PbTiO3/PbTi0.75Ge0.25O3 heterostructure grown on LSAT(001) by an ML model of a dielectric-dependent hybrid + SOC (remark: this method failed a lab check) => conduction band offset ΔEc (positive if lower in PbTiO3) 0.06 eV
Ba2Sc5La3S2 (space group I4/mmm) by ML-r2SCAN => estimated band gap 0.00 eV
lorandite (TlAsS2) by ML-r2SCAN (remark: without LO-TO splitting) => highest Γ-point phonon frequency 378 cm^-1
rubidium molybdenum iodide RbMoI6 (space group R-3m) by ML-r²SCAN+U+rVV10 => estimated band gap 0.00 eV
Co-Ni-Sn compound CoNiSn2 (space group P4/mmm), (102) face by ML-r2SCAN => F adsorption energy (r2SCAN) -0.43 eV
silver tantalum sulfide Ag3TaS4 (space group P-43m), at 300 K by ML-r2SCAN => kL (no isotope scattering) 1.87 W m⁻¹ K⁻¹
amorphous P55Sr25Al20 oxide by ML-r²SCAN with HSE06's shift (remark: a learned potential made the glass; this method failed a lab check) => estimated Eg (Tauc) 7.12 eV
AlAs0.375P0.625/GaP0.75Sb0.25 on GaAs(001) by ML-HSE06 + SOC (remark: this method failed a lab check) => valence band offset ΔEv (positive if lower in GaP0.75Sb0.25) -0.86 eV
C11H10Cl2I2O4 (space group P-1) by ML-r²SCAN+rVV10 => formation energy from the elements -0.27 eV/atom
AmGa2Te9As8 (space group P1) by ML-r2SCAN => isotopically pure average lattice thermal conductivity at 300 K (r2SCAN, BTE) 0.68 W m⁻¹ K⁻¹
ZnSe/In0.6875Ga0.3125As0.1875P0.8125 heterostructure grown on ZnSe(001) by ML-HSE06 + SOC (remark: this method failed a lab check) => valence band offset ΔEv (positive if lower in In0.6875Ga0.3125As0.1875P0.8125) -0.64 eV
Ca6Hf2ZrSi3N12 (space group Cmmm) by ML-HSE06 => high-frequency dielectric constant 5.55
tellurium niobium germanium silicon oxide glass (Te0.51Nb0.22Ge0.15Si0.12O2.11) by ML-r²SCAN+rVV10 (remark: a learned potential made the glass) => gravimetric density 4.78 g/cc
tantalum niobium silicon hafnium oxide glass (Ta0.63Nb0.21Si0.1Hf0.06O2.42) by ML-r²SCAN with HSE06's shift (remark: a learned potential made the glass; this method failed a lab check) => estimated Eg (Tauc) 4.49 eV
Ni5InSe8 (space group P2), (100) surface by ML-RPBE => ΔE_H (RPBE) 0.10 eV
gallium niobium nitride GaNb3N6 (space group P1) by ML-r2SCAN => formation energy from the elements -0.88 eV/atom